Machine-learning estimates, not calculations

With surrogate r2SCAN+rVV10, we obtain for P4/mmm CoPt(001) on P63/mmc SrCuAs(10-10) (remark: this method failed a lab check: work of separation) an ideal work of separation of 2.14 J/m². With surrogate r2SCAN+rVV10, we obtain for an orthorhombic ruthenium diantimonide (110)/c-BN(110) stack an ideal work of separation of 0.51 J/m². Calculations on an α-Pt₂Si(101)/cubic nickel monoaluminide (110) stack with surrogate r2SCAN+rVV10 yield an ideal work of separation of 2.8 J/m². With surrogate r2SCAN+rVV10, we obtain for a tetragonal yttrium disilicide (001)/trigonal CaZn₂P₂(101̄1) stack (remark: this method failed a lab check: work of separation) an ideal work of separation of 0.93 J/m².